Machine-learning estimates, not calculations

According to surrogate HSE06, a nearest-neighbor pair of lutetium substituting for hafnium and an As_O substitution in polar orthorhombic HfO2 (remark: shallow levels aren't counted) has a transition level for +6/+4 relative to the VBM of 1.16 eV.